# Neural-network predictions for possibly hypothetical materials

a tetragonal Ca4Bi2O(001)/rhombohedral GaBO3(10-11) stack was studied in ML-r2SCAN+rVV10 with HSE06 band edges, where its hole barrier from Ca4Bi2O into GaBO3 equals 5.10 eV.
Rb2Mg3GeN4 (C222) was studied in ML-r2SCAN+rVV10, where its enthalpy of formation equals -0.56 eV per atom.
4H-SiC with an amorphous Dy0.8Lu0.2O1.5 overlayer was studied in ML-r2SCAN with hybrid band edges (remark: a learned potential made the glass; this method failed a lab check; 4f levels left out), where its electron barrier height equals -0.22 eV.
O migration by the vacancy mechanism in Li10MnCu2GeO10 (Cmc21) (charge: -2, path: the easiest) was studied in ML-r2SCAN+U on a learned potential's paths, where its migration barrier Em equals 1.04 eV.
Within ML-r²SCAN, TbTi2CoO6 (P-4m2) (remark: 4f levels left out) is found to have a predicted VBM–CBM gap of 0.00 eV.
Zr3ZnCu2 (P1) was studied in ML-r²SCAN, where its bulk modulus B equals 116 GPa.
amorphous Ge53Se25Te22 was studied in ML-r2SCAN+rVV10 (remark: a learned potential made the glass), where its ΔEf equals -0.01 eV per atom.
In-Zn-W-Al-O glass (cation ratio In:Zn:W:Al = 62:17:14:7) was studied in ML-r2SCAN with HSE06's shift (remark: a learned potential made the glass; this method failed a lab check), where its predicted Tauc gap energy ET equals 3.09 eV.
Within ML-r2SCAN with HSE06's shift, Ti-Nb-Zr-O glass (cation ratio Ti:Nb:Zr = 55:23:22) (remark: a learned potential made the glass; this method failed a lab check) is found to have a predicted Tauc gap energy ET of 4.11 eV.
Within ML-HSE06 on a learned potential's paths, vacancy-mediated oxygen self-diffusion in C4H16N2O10 (P-1) (ion charge: -2, path: the easiest) is found to have a migration barrier Em of 0.76 eV.
Al14.7La12.4Ge11.6O56.4N4.9 glass was studied in ML-r²SCAN (remark: a learned potential made the glass), where its formation energy E_f equals -2.87 eV per atom.
Nd2SnS4 (I-42d) was studied in ML-HSE (remark: 4f levels left out), where its predicted VBM–CBM gap equals 2.02 eV.
Within ML-r²SCAN, RhMn3 (Cmmm) is found to have an intrinsic resistivity at 300 K of 25.8 μΩ·cm.
Within ML-r²SCAN, IrRu on amorphous Al2O3 (remark: a learned potential made the glass; this method failed a lab check) is found to have an effective metal work function of 4.66 eV.
the 3C-SiC(100)/HfH2 interface was studied in ML-r²SCAN, where its interface energy equals 1.92 J/m².
Within ML-r2SCAN+U, TeO3 (P63) is found to have an enthalpy of formation of -0.94 eV per atom.
arsenic-tellurium-selenium-sulfur glass (18 at.% As, 25 at.% Te, 39 at.% Se and 18 at.% S) was studied in ML-r2SCAN+rVV10 (remark: a learned potential made the glass), where its Young's modulus equals 15.2 GPa.
Within ML-r2SCAN+rVV10, the (101) surface of Pb2ZrF8 (Pnma) is found to have a surface energy of 0.50 J/m².
Within ML-r2SCAN+rVV10 with HSE06 band edges, Fm-3m ErAs(100) on R-3m SnSb2Te4(0001) (remark: this method failed a lab check; 4f levels left out) is found to have an n-type Schottky barrier of -0.19 eV.
A dilute Sb solute in elemental silver was studied in ML-r²SCAN, where its heat of solution ΔH_sol from the pure element equals 0.23 eV.
Within ML-r2SCAN+rVV10, a bilayer of Ta2CS2 (remark: this method failed a lab check) is found to have a work of separation of 0.385 J/m².
Within ML-r²SCAN, the amorphous HfO2/crystalline TaTiN2 interface, with 2 O/nm² at the interface (remark: a learned potential made the glass; this method failed a lab check) is found to have an effective metal work function of 4.17 eV.
Within ML-r2SCAN+U, MgPuF6 (Fm-3m) is found to have an enthalpy of formation of -3.82 eV per atom.
Within ML-r2SCAN+rVV10, the ML MoSe2/ZrSiTe interface is found to have a work of separation without relaxation of 0.29 J/m².